Estimates for ideal, clean interfaces

surrogate r2SCAN+rVV10 run on tetragonal Hf₂Si(211) on a bct In(001) substrate finished: interface separation energy = 2.2 J m⁻²